Neural-network predictions for known or invented materials (not first-principles results).

When O vacancy in BiCuMo2O8 (P-1) is calculated with ML-HSE06 hybrid DFT (remark: further charges may be stable), the acceptor ionization energy (0/-) is 1.3 eV.
When interstitial F in Cs2LiAl3F12 (R-3m) is calculated with ML-HSE06 hybrid DFT (remark: further charges may be stable), the acceptor ionization energy (0/-) is 3.1 eV.
When an Al dopant on a Sn site in dolomite-type CaSnB2O6 is calculated with ML-r2SCAN with HSE06 band edges (remark: further charges may be stable), the acceptor ionization energy (0/-) is 1.7 eV.
We ran ML-r2SCAN+rVV10 with HSE06 band edges on a N dopant on a Se site in rhombohedral ordered CdSe0.2S0.8 (R3m) (remark: further charges may be stable) and found that its acceptor ionization energy (0/-) is 0.5 eV.
We ran ML-r2SCAN+rVV10 with HSE06 band edges on a Zr dopant on a Bi site in rhombohedral Bi3Mg3La (R-3) (remark: further charges may be stable) and found that its acceptor ionization energy (0/-) is 0.5 eV.
When a B dopant on a Ge site in trigonal GeO2 (P3_121) is calculated with ML-r2SCAN with HSE06 band edges (remark: further charges may be stable), the acceptor ionization energy (0/-) is 2.5 eV.
We ran ML-r2SCAN with HSE06 band edges on Sn on Sb's site in Sr2GaSbO6 (I4/m) (remark: further charges may be stable) and found that its acceptor ionization energy (0/-) is 0.8 eV.
When As on S's site in AgGaTeS (Cc) is calculated with ML-DD-RSH-CAM (remark: further charges may be stable), the acceptor ionization energy (0/-) is 0.8 eV.